Surrogate-model predictions

* wurtzite AlN [P63mc], interstitial Li next to interstitial Na: surrogate hybrid DFT (HSE06) (remark: shallow levels aren't counted) (0/+2) transition level above the valence band 4.67 eV
* monoclinic HfO2 [P21/c, #14], Fe_{Hf}-Sn_{Hf} associate: ML-estimated hybrid DFT (HSE06) pair binding energy (E_F at the CBM, > 0 is attractive) -0.58 eV
* α-quartz SiO2, K_{Si}-Nb_{Si} associate: surrogate hybrid DFT (HSE06) (remark: shallow levels aren't counted) (+1/+2) double donor level above the valence band 0.76 eV
* HfZrO4 [Pc], Si on Hf's site next to interstitial Li, an ordered alloy: estimated hybrid DFT (HSE06) pair binding energy (neutral pair from neutral constituents, > 0 is attractive) 1.27 eV
* monoclinic ZrO2 [P21/c], Ga on Zr's site next to interstitial O: ML-predicted hybrid DFT (HSE06) (remark: shallow levels aren't counted) (+1/+2) double donor level above the valence band 0.54 eV
* α-Al2O3 [R-3c], P on Al's site next to W on Al's site: ML-hybrid DFT (HSE06) (remark: shallow levels aren't counted) (+4/+5) transition level above the valence band 1.69 eV
* beta-SiC, Cr_{Si}-V_{C} associate: ML-predicted hybrid DFT (HSE06) (remark: shallow levels aren't counted) (0/+1) donor level above the valence band 1.37 eV
* monoclinic InGaZnO4 [P2/m, #10], N_{O}-Sc_{In} associate, ordered alloy phase: ML-hybrid DFT (HSE06) pair binding energy ((N_{O}-Sc_{In})^{-1} from N_{O}^{-1} + Sc_{In}^{0}, > 0 is attractive) -0.13 eV
* zinc-blende BN, Li_{i}-Mn_{i} associate: ML-estimated hybrid DFT (HSE06) (remark: shallow levels aren't counted) (+1/+2) double donor level above the valence band 3.18 eV
* diamond cubic Si [Fd-3m], vacancy of Si next to interstitial C: ML-estimated hybrid DFT (HSE06) (remark: shallow levels aren't counted) (−1/0) acceptor level above the valence band 0.93 eV
* wurtzite GaN [P63mc], Nb on Ga's site next to interstitial Fe: ML-estimated hybrid DFT (HSE06) (remark: shallow levels aren't counted) (0/+1) donor level below the conduction band 0.48 eV
* tetragonal SnO2 [P42/mnm, #136], Mn diffusing interstitially, rutile, q = +4: ML-predicted hybrid DFT (HSE06) migration barrier 0.99 eV
* A-La2O3, Lu_{La}-Ni_{i} associate: surrogate hybrid DFT (HSE06) (remark: shallow levels aren't counted) (0/+1) donor level above the valence band 2.92 eV
* cubic Sc2O3 [Ia-3, #206], Ag_{Sc}-S_{O} associate: ML-hybrid DFT (HSE06) pair binding energy ((Ag_{Sc}-S_{O})^{0} from Ag_{Sc}^{-2} + S_{O}^{+2}, > 0 is attractive) 2.25 eV
* bixbyite In2O3, Br_{O}-Sb_{In} associate: ML-estimated hybrid DFT (HSE06) (remark: shallow levels aren't counted) (+1/+3) transition level above the valence band 2.49 eV
* alpha-SnO [P4/nmm, #129], As_{Sn}-Fe_{i} associate: ML-predicted hybrid DFT (HSE06) pair binding energy (E_F at midgap, > 0 is attractive) 1.06 eV
* wurtzite ZnO, Mn_{i}-Zn_{i} associate: ML-predicted hybrid DFT (HSE06) pair binding energy (E_F at the VBM, > 0 is attractive) -2.08 eV
* anatase TiO2 [I41/amd, #141], Al_{Ti}-Li_{i} associate: surrogate hybrid DFT (HSE06) pair binding energy (Fermi level at the host's own trapped hole's level, > 0 is attractive) 0.11 eV
* Si2N2O [Cmc21], Ga migration by the interstitial mechanism, orthorhombic, charge -1: ML-estimated DFT (r2SCAN) migration barrier 0.84 eV
* 2H-WSe2 [P63/mmc, #194], La_{W}-Mo_{W} associate: surrogate hybrid DFT (HSE06) pair binding energy ((La_{W}-Mo_{W})^{0} from La_{W}^{0} + Mo_{W}^{0}, > 0 is attractive) 0.04 eV
* C-type Y2O3, Be_{Y}-K_{i} associate: ML-hybrid DFT (HSE06) (remark: shallow levels aren't counted) (−2/−1) double acceptor level above the valence band 5.6 eV
* trigonal GeO2 [P3121, #152], C diffusing interstitially, α-quartz, q = -2: surrogate hybrid DFT (HSE06) migration barrier 1.79 eV
* cubic Cu2O [Pn-3m, #224], Y diffusing interstitially, cuprite, q = +1: ML-estimated DFT (r2SCAN) migration barrier 0.5 eV
* β-Ga2O3 [C2/m, #12], Li_{i}-Mn_{i} associate: ML-hybrid DFT (HSE06) pair binding energy ((Li_{i}-Mn_{i})^{+1} from Li_{i}^{+1} + Mn_{i}^{0}, > 0 is attractive) 0.17 eV
* diamond-cubic Ge, Bi_{Ge}-Te_{Ge} associate: ML-estimated hybrid DFT (HSE06) pair binding energy ((Bi_{Ge}-Te_{Ge})^{+3} from Bi_{Ge}^{+1} + Te_{Ge}^{+2}, > 0 is attractive) -0.69 eV
* tetragonal SrTiO3 [I4/mcm], Mn on Ti's site next to a vacancy of Sr: ML-estimated hybrid DFT (HSE06) (remark: shallow levels aren't counted) (−2/−1) double acceptor level above the valence band 0.92 eV
* cubic Au [Fm-3m, #225], Lu–vacancy pair moving on the Au sublattice, fcc: ML-DFT (r2SCAN) migration barrier 1.27 eV
* 2H-WS2, Re_{W}-Li_{i} associate: ML-predicted hybrid DFT (HSE06) (remark: shallow levels aren't counted) (+1/+2) double donor level below the conduction band 0.99 eV
* CuAu-I ordered InGaAs2 [P-4m2], Cd on Ga's site next to Ta on Ga's site, an ordered alloy: surrogate hybrid DFT (HSE06) (remark: shallow levels aren't counted) (0/+1) donor level above the valence band 0.63 eV